These calculated values have been blurred a little, so none is exact

* LiTaO3 in R3c, Hf migration by the interstitial mechanism, rhombohedral, charge +4: approximate DFT-r2SCAN E_mig within the (0 0 1) plane 4.2 eV
* α-quartz germania in #152, silicon diffusing interstitially, q = +4: approximate DFT-r2SCAN (remark: The lowest form's or the saddle's largest moves, in the smaller cell and then in HSE06, add up to over 0.8 Å, so HSE06's value is less sure) migration barrier along [0 0 1] 1.32 eV
* wurtzite gallium nitride in #186, chlorine diffusing interstitially, q = -1: approximate DFT-r2SCAN E_mig within the (0 0 1) plane 1.46 eV
* MgO in Fm-3m, Li migration by the vacancy mechanism, rock-salt, on Mg's site, paired with a vacancy of Mg, charge -3: approximate DFT-HSE06 (remark: The guest and the vacancy have formal charges of one sign, so they may repel, and be kept together only by the definition) energy barrier for three-dimensional migration 1.22 eV
* ZrN in Fm-3m, O migration by the interstitial mechanism, rock-salt: approximate DFT-r2SCAN energy barrier for three-dimensional migration 1.8 eV
* zinc-blende gallium phosphide in #216, diffusion of gallium-site magnesium via gallium vacancies, q = -4: approximate DFT-r2SCAN (remark: The guest and the vacancy have formal charges of one sign, so they may repel, and be kept together only by the definition; In r2SCAN a form with the empty site further from the guest, or the host further rearranged, lies up to 0.3 eV below the lowest compact form; The r2SCAN search in 216 sites also met a path whose top is at only about 1.8 eV) energy barrier for three-dimensional migration 2.26 eV
* bixbyite scandia in #206, diffusion of scandium-site tin via scandium vacancies, q = -2: approximate DFT-r2SCAN energy barrier for three-dimensional migration 2.75 eV
* zinc-blende boron arsenide in #216, silicon diffusing interstitially, q = +2: approximate DFT-r2SCAN (remark: In r2SCAN a form with the displaced host atom further from the guest, or the host further rearranged, lies up to 0.8 eV below the lowest compact form) energy barrier for three-dimensional migration 1.69 eV